About these data: all values are estimated by a machine-learned model of the named method and are neither calculated nor measured. Some random noise has been added.

The entry for the NiAl(110)/N-terminated TaN(11-21) (ε-TaN type) interface after the addition of S at 0.17 monolayer coverage (remark: not checked against measurements) records the ML-r2SCAN relaxed work of separation (cost per unit area of detaching the film, with the impurity on the more favourable face) as 1.0 J/m².
For the relaxed work of separation (cost per unit area of detaching the film, with the impurity on the more favourable face) for rock salt-type TiN(001) covered first with an amount of Cl equivalent to 0.38 ML and then with Ni(001) (remark: not checked against measurements), the ML-r2SCAN value is 0.4 J/m².
Based on ML-HSE06, the binding energy Eb (neutral defects, positive if bound) for titanium at the zinc position paired with an interstitial lithium atom in B4 ZnO is estimated at 0.32 eV.
Estimated sequential binding energy (energy with which the preformed neutral cluster holds one further neutral interstitial) for the defect in diamond cubic Si (Fd-3m) made by adding an extra Ta atom between lattice sites to a single N2V defect (ML-HSE06): 2.4 eV.
For the Eb for neutral pair from neutral constituents (isolated defects minus complex) for the As-O pair (As_P–O_i) in gallium(III) phosphide, the ML-HSE06 value is 0.3 eV.
Within ML-r2SCAN, the dopant segregation energy (positive if the dopant prefers the semiconductor interior to every interface site) for Hf at an interstitial site at the interface of Si(111) with an overlayer of ScPt (remark: an idealized interface) comes to -2.0 eV.
